Estimated by a model fitted to DFT

{"formula": "K₃OI(110) covered by Sn(101)", "xc": "ML-predicted r²SCAN+rVV10", "remark": "this method failed a lab check: work of separation", "work of separation [J/m²]": 0.35}
{"formula": "CaZn₂As₂(0001) covered by KLaO₂(0001)", "xc": "ML-predicted r²SCAN+rVV10", "work of separation [J/m²]": 0.36}
{"formula": "Pd₂B(010) covered by Ru₇B₃(112̄0)", "xc": "ML-predicted r²SCAN+rVV10", "work of separation [J/m²]": 4.24}
{"formula": "Pm-3m PrHg(111) on P212121 Ag2SiO3(001)", "xc": "ML-predicted r²SCAN+rVV10", "remark": "this method failed a lab check: work of separation", "work of separation [J/m²]": 2.84}
{"formula": "polar orthorhombic ZrO₂(110) covered by NbAs(001)", "xc": "ML-predicted r²SCAN+rVV10", "remark": "this method failed a lab check: work of separation", "work of separation [J/m²]": 2.19}
{"formula": "GdScO₃(100) covered by Ge(110)", "xc": "ML-predicted r²SCAN+rVV10", "work of separation [J/m²]": 1.33}
{"formula": "NiAl(110) on Mo-ended Mo3Si(110) (A15 structure)", "xc": "ML-predicted r²SCAN+rVV10", "remark": "this method has passed no lab check, and failed one on pairs that react", "work of separation [J/m²]": 4.17}
{"formula": "Er(0001) covered by MgAu(110)", "xc": "ML-predicted r²SCAN+rVV10", "work of separation [J/m²]": 2.43}
{"formula": "LaPb₃(100) covered by Nb₃Pt(110)", "xc": "ML-predicted r²SCAN+rVV10", "work of separation [J/m²]": 2.56}
{"formula": "P63/mmc Sr(10-11) on Im-3m Nb(110)", "xc": "ML-predicted r²SCAN+rVV10", "work of separation [J/m²]": 1.67}
{"formula": "NaLuS₂(101̄4) covered by Ag₂BaGeS₄(110)", "xc": "ML-predicted r²SCAN+rVV10", "work of separation [J/m²]": 0.64}
{"formula": "CrCl₃(0001) covered by Ti₃O(0001)", "xc": "ML-predicted r²SCAN+rVV10", "remark": "this method failed a lab check: work of separation", "work of separation [J/m²]": 1.04}
{"formula": "Pm-3m NdB6(111) on Fm-3m SrS(100)", "xc": "ML-predicted r²SCAN+rVV10", "remark": "this method failed a lab check: work of separation", "work of separation [J/m²]": 0.57}
{"formula": "Ru(0001) bonded to SrVO₃(110) (cubic perovskite structure)", "xc": "ML-predicted r²SCAN+rVV10", "remark": "this method has passed no lab check, and failed one on pairs that react", "work of separation [J/m²]": 1.57}
{"formula": "NiGe(101) covered by LaRh(010)", "xc": "ML-predicted r²SCAN+rVV10", "work of separation [J/m²]": 2.51}
{"formula": "NiB(010) covered by Ta₂C(011̄1)", "xc": "ML-predicted r²SCAN+rVV10", "work of separation [J/m²]": 3.75}